crystal  space group  system  method  result
YNi2TaO6  R3  evaluated at temperature T = 300 K  ML-r2SCAN+U  4ph percentage of the scattering rate of heat-carrying modes 3.93
HfPt5P  P4/mmm  -  ML-r2SCAN  C12 221 GPa